Neural-network predictions for known or invented materials (not calculations):

ML-hybrid DFT (HSE06) gives brownmillerite-type GaMnCa2O5 [Ima2] a mh* of 1.30 m₀. ML-r2SCAN+rVV10 gives Cs4InI5 [I4] a mh* of 1.82 m₀. ML-r2SCAN+rVV10 gives AlYBa2Se5 [P-1] a mh* of 1.05 m₀. ML-r2SCAN+rVV10 gives SrCaNa2Cl6 [R3] a mh* of 7.0 m₀. ML-DFT (r2SCAN) gives LaO(OH) [Pmn21] a mh* of 2.03 m₀. ML-r2SCAN+rVV10 gives CdRb2Br2Cl2 [I4/mmm] a mh* of 2.50 m₀. ML-r2SCAN+rVV10 predicts that Pb2PtO2Cl2 [C2/m] has a mh* of 1.21 m₀. ML-DFT (r2SCAN) predicts that AuCuS [Cmcm] has a mh* of 0.54 m₀. ML-DFT (r2SCAN) gives V2ZrHfCs2O10 [P21] a mh* of 6.5 m₀. ML-DFT (r2SCAN) predicts that CaY3O13P3 [P21/m] has a mh* of 7.3 m₀. ML-DFT (r2SCAN) predicts that TaLi2Se2O9 [Pna21] has a mh* of 9.1 m₀. ML-DFT (r2SCAN) gives triclinic CaGe2O5 a mh* of 3.8 m₀. ML-r2SCAN, without spin-orbit coupling, averaged at 300 K, over all directions gives Mo3SnCu3TlS9 [P-1] a mean hole effective mass mh* of 1.86 m₀. ML-r2SCAN+U+rVV10 gives C2H7Cl2CaNO2 [C2/c] a mh* of 5.0 m₀. ML-DFT (r2SCAN) gives K2Tl2PdO6 [C2/m] a mh* of 2.99 m₀. ML-DFT (r2SCAN) gives Ga4AlYLa2O12 [P1] a mh* of 3.12 m₀. ML-r2SCAN+rVV10 gives PuNaBr6 [R-3m] a mh* of 2.47 m₀. ML-DFT (r2SCAN) predicts that Zn2Mg2AsBrNCl [P42/mmc] has a mh* of 0.61 m₀. ML-r2SCAN+rVV10 gives O16Li10N4 [P-1] a mh* of 10.6 m₀. ML-DFT (r2SCAN) gives HgO4H4F [Pbca] a mh* of 7.6 m₀. ML-DFT (r2SCAN) gives LaSrSi4N7 [P63mc] a mh* of 2.03 m₀. ML-DFT (r2SCAN) gives LiMgSbO4 [Imma] a mh* of 3.01 m₀. ML-DFT (r2SCAN) gives Be2LaAcGe2H2 [P3m1] a mh* of 0.38 m₀. ML-r2SCAN+rVV10 predicts that AgCaPoF [P4/nmm] has a mh* of 0.50 m₀.